Machine-learning estimates, not calculations

{"compound": "Pd(110) (Fm-3m) on FeCo(110) (Pm-3m)", "method": "ML-predicted r²SCAN+rVV10", "W_sep [J m⁻²]": 4.06}
{"compound": "CuS2(110) (Pa-3) on LaYO3(100) (Pnma)", "method": "ML-predicted r²SCAN+rVV10", "remark": "this method failed a lab check: work of separation", "W_sep [J m⁻²]": 1.24}
{"compound": "TaTe4(100) (P4/mcc) on GdTaO4(11-1) (P2/c)", "method": "ML-predicted r²SCAN+rVV10", "remark": "this method failed a lab check: work of separation", "W_sep [J m⁻²]": 0.32}
{"compound": "Ca(001) on K-ended KMgF3(001) (cubic perovskite structure)", "method": "ML-predicted r²SCAN+rVV10", "remark": "this method failed a lab check: a work of adhesion's change between two substrates", "W_sep [J m⁻²]": 0.22}